Predictions of a model fitted to DFT for known or invented materials:

Compound, Functional, Remark, Work of separation [J/m²]
iridium oxide (100) on lutetium monosulfide (100), ML-r2SCAN+rVV10, this method failed a lab check, 4.5